ML estimates for materials that may not exist (not first-principles results)

With ML-r²SCAN, we obtain for the Ta2Cr2C3(31-1) surface in No. 12 a WF of 4.0 eV. Calculations on Ge3P5CN3 in No. 5 with ML-r2SCAN+rVV10 yield a predicted Eg of 1.1 eV.